Estimates from a network trained on simulations (not simulated directly)

We ran ML-r2SCAN meta-GGA on BiYRaB$_{4}$O$_{10}$ (No. 4) and found that its conduction-band effective mass is 2.43 m₀.